Properties predicted by machine learning for possibly hypothetical materials (not first-principles results)

ML-r2SCAN+U and HSE06 gives Ba3ZrO5 (barium zirconium oxide) (P2/c) a static dielectric constant of 27. ML-HSE06+SOC predicts that the InGaAs (37.5% In)/ZnSe interface, pseudomorphic on InP(001) (remark: this method failed a lab check) has an electron barrier from the first layer into the second of 0.6 eV. ML-DFT (r2SCAN) gives the (031) surface of Mo4NbB3 (Pbcm) a surface energy of 3.2 J/m². ML-DFT (r2SCAN) gives Ti3Ir deposited on HfO2, with 7 interfacial O atoms per nm² (remark: a learned potential made the glass) a unrelaxed work of separation of 3.8 J/m².